Surrogate-model predictions

the Zr3O(0001) [R-3c]/Sr2Nb2O7(010) [Cmc21] interface was studied in ML-r2SCAN+rVV10 (remark: this method failed a lab check: work of separation), where its work per unit area to separate the interface into two free surfaces equals 2.73 J/m².

Within ML-r2SCAN+rVV10, the Sr3Ti2O7(001) [I4/mmm]/AlP(100) [F-43m] interface is found to have a work per unit area to separate the interface into two free surfaces of 1.71 J/m².